Estimates, from a fitted model

ML-estimated lattice constant c [Å]:
tetragonal Hf0.014Ti0.56Zr0.126PbPd0.3O3 (P4mm, #99): 7.17
hexagonal Te5Ge3 (P6_3/mcm, #193): 11.72
tetragonal Fe1.06Te0.33Se0.67 (P4/nmm, #129): 6.54
Fe0.93Pd0.07Se (P4/nmm): 6.42
Ag4NiAs2 (R-3m): 11.70
Sc2PO2 (P-3m1): 9.92
trigonal ZnCWO6 (P-31c, #163): 8.89
hexagonal Mo0.44Ta0.56S2 (P6_3/mmc, #194): 13.38
hexagonal YScGa (P-62m, #189): 5.88
trigonal Cs1.2Na0.8PdC2 (P-3m1, #164): 5.39
rhombohedral Hf5Ga2S3 (R-3m, #166): 23.49
hexagonal LiNSr (P-62m, #189): 5.50
V4Si3 (P6/mmm): 4.721
tetragonal HoAu2Si2 (I4/mmm, #139): 10.57
tetragonal RbCoGaF6 (P4_2/mnm, #136): 8.09
rhombohedral Li3Fe2 (R-3m, #166): 11.89